Within ML-r²SCAN with HSE06 band edges, the Bi self-interstitial in bismuth orthoniobate (BiNbO4) in P-1 (at the chemical potential limit most favorable to the defect) (remark: further charges may be stable) is found to have a defect formation energy E^f for a mid-gap Fermi level of 2.4 eV. A S-on-La antisite defect in BaLaAgS3 in Cmcm (at the chemical potential limit most favorable to the defect) was studied in ML-r²SCAN with HSE06 band edges (remark: further charges may be stable), where its defect formation energy E^f for a mid-gap Fermi level equals 1.8 eV. Interstitial As in magnesium carbonate (MgCO3) in R-3c (at the chemical potential limit most favorable to the defect) was studied in ML-r²SCAN with HSE06 band edges (remark: further charges may be stable), where its defect formation energy E^f for a mid-gap Fermi level equals 6.7 eV. Within ML-r²SCAN with HSE06 band edges, a Be-on-B substitution in B4N4Se3 in R-3c (at the chemical potential limit most favorable to the defect) (remark: further charges may be stable) is found to have a defect formation energy E^f for a mid-gap Fermi level of 0.8 eV. An O vacancy defect in Al3ZnInO7 in P-1 (at the chemical potential limit most favorable to the defect) was studied in ML-r²SCAN with HSE06 band edges (remark: further charges may be stable), where its defect formation energy E^f for a mid-gap Fermi level equals 1.6 eV. Within ML-r²SCAN with HSE06 band edges, a S vacancy defect in BaGd3Lu2S2NO5 in C2 (at the chemical potential limit most favorable to the defect) (remark: further charges may be stable) is found to have a defect formation energy E^f for a mid-gap Fermi level of 0.6 eV. A Ge-on-Mg antisite defect in magnesium germanium diphosphide (MgGeP2) in I-42d (at the chemical potential limit most favorable to the defect) was studied in ML-r²SCAN with HSE06 band edges (remark: further charges may be stable), where its defect formation energy E^f for a mid-gap Fermi level equals 1.2 eV. Within an ML model of the study of a defect (r²SCAN+rVV10, against HSE06's band edges), interstitial Na in RaCuScS3 in Cmcm (remark: further charges may be stable) is found to have a ΔE_f of the defect at midgap under optimal growth conditions for its formation of 1.7 eV. Within ML-r²SCAN+rVV10 with HSE06 band edges, a Cd vacancy defect in CdFe4Sb4Se in R3m (at the chemical potential limit most favorable to the defect) (remark: further charges may be stable) is found to have a defect formation energy E^f for a mid-gap Fermi level of 0.5 eV. La on Ba's site in BaSi2O2N2 in Pbcn (in the growth that favours it most) was studied in ML-r²SCAN with HSE06 band edges (remark: further charges may be stable), where its defect formation energy E^f for a mid-gap Fermi level equals -0.5 eV. Interstitial H in lithium zinc orthophosphate (LiZnPO4) in Pna21 was studied in an ML model of the study of a defect (r²SCAN, against HSE06's band edges) (remark: further charges may be stable), where its ΔE_f of the defect at midgap under optimal growth conditions for its formation equals 1.2 eV. Within an ML model of the study of a defect (r²SCAN+rVV10, against HSE06's band edges), Br on Se's site in HgZn3Se4 in Pmn21 (remark: further charges may be stable) is found to have a ΔE_f of the defect at midgap under optimal growth conditions for its formation of 0.4 eV.